Task: estimate the ML-r2SCAN+U result for La2V2O7 [P-1].
Answer: ZPE 63.5 meV/atom

Task: estimate the ML-r2SCAN meta-GGA result for P5N6 [P6_3/mcm].
Answer: ZPE 103 meV/atom